# A fitted model's guesses for possibly hypothetical materials

Pu2SrBaSO10 (#3), (100) surface plane by ML-RPBE => O adsorption energy (RPBE) 3.0 eV
YV2P (#194), (10-10) surface plane by ML-RPBE => energy of adsorption of OH (GGA-RPBE) -2.2 eV
AcBaBS4 (#11), (11-1) surface plane by an ML model of the study of adsorption in HSE06 (starting from r²SCAN's structures) => hydrogen adsorption energy calculated with the HSE06 hybrid functional 1.3 eV
MoAs (#187), (0001) surface plane by ML-RPBE => H adsorption energy (RPBE) -0.6 eV
Ag2HfS2 (P21/m), (100) surface by ML-RPBE => H adsorption energy (RPBE) 0.4 eV
BiIn2 (#71), (011) surface plane by ML-RPBE => energy of adsorption of OH (GGA-RPBE) 0.3 eV
Zn17Pr2 (#166), (01-18) surface plane by an ML model of the study of adsorption in HSE06+D4 (starting from r²SCAN+rVV10's structures) => E_ads(O) from HSE06+D4 -1.2 eV
AgNbLa2 (#129), (001) surface plane by ML-RPBE => H adsorption energy (RPBE) -0.5 eV
Ga9As8N (#157), (10-10) surface plane by an ML model of the study of adsorption in HSE06 (starting from r²SCAN's structures) => oxygen adsorption energy calculated with the HSE06 hybrid functional 1.1 eV
Ga5Ge8Rh10 (#133), (101) surface plane by ML-BEEF-vdW, on RPBE's structures => E_ads(O) from BEEF-vdW 0.3 eV
Ti3BBi (#63), (010) surface plane by ML-BEEF-vdW, on RPBE's structures => E_ads(H) from BEEF-vdW -0.8 eV
Zn3NiLa2 (#25), (110) surface plane by ML-BEEF-vdW, on RPBE's structures => E_ads(O) from BEEF-vdW -2.2 eV